Estimated by a model fitted to DFT

compound & theory & remark & work of separation W$_{sep}$ [J/m^2] \\
\hline
tetragonal AlGaAs$_2$(100) [zincblende (110)] with a cubic Si(110) overlayer & ML-estimated r²SCAN+rVV10 & - & 2.5 \\
triclinic CaGe$_2$O$_5$(010) with a hexagonal NbSi$_2$(10-11) overlayer & ML-estimated r²SCAN+rVV10 & this method failed a lab check: work of separation & 1 \\